Surrogate-model predictions

Within ML-predicted r2SCAN+rVV10, TiW (110) (Fd-3m) [bcc (110)] on top of HfSe3 (001) (P21/m) (remark: this method failed a lab check: work of separation) is found to have a work of separation of 3.2 J/m².

Within ML-predicted r2SCAN+rVV10, Cu3Al (100) (Pmmn) on top of V2C (010) (Pbcn) is found to have a work of separation of 3.7 J/m².

Within ML-predicted r2SCAN+rVV10, AgAlS2 (101) (I-42d) on top of GaAs (100) (F-43m) is found to have a work of separation of 1 J/m².

Within ML-predicted r2SCAN+rVV10, Fm-3m Na2S(110) on I-43d Th3Sb4(110) is found to have a work of separation of 0.9 J/m².

ZrRu (100) (Pm-3m) on top of Al2O3 (0001) (R-3c) was studied in ML-predicted r2SCAN+rVV10 (remark: this method failed a lab check: work of separation), where its work of separation equals 2.1 J/m².

Fm-3m DyH2(110) on P63/mmc Ti2GaN(0001) was studied in ML-predicted r2SCAN+rVV10, where its work of separation equals 2.2 J/m².

MgWO4 (010) (P2/c) on top of Ca3BiN (100) (Pm-3m) was studied in ML-predicted r2SCAN+rVV10, where its work of separation equals 1.3 J/m².

Within ML-predicted r2SCAN+rVV10, BN (0001) (P63/mmc) on top of AlPO4 (0001) (P3121) is found to have a work of separation of 0.4 J/m².

P4/nmm PaAs2(001) on Cmcm BaZnOS(010) was studied in ML-predicted r2SCAN+rVV10 (remark: this method failed a lab check: work of separation), where its work of separation equals 0.8 J/m².

Within ML-predicted r2SCAN+rVV10, BaAg2 (011) (Imma) on top of Zr3GeO8 (101) (I-42m) (remark: this method failed a lab check: work of separation) is found to have a work of separation of 1.9 J/m².

Within ML-predicted r2SCAN+rVV10, P213 ZrOS(110) on F-43m InSb(110) is found to have a work of separation of 0.5 J/m².

Y2BiO2 (103) (I4/mmm) on top of BaTe3 (101) (P-421m) was studied in ML-predicted r2SCAN+rVV10 (remark: this method failed a lab check: work of separation), where its work of separation equals 0.8 J/m².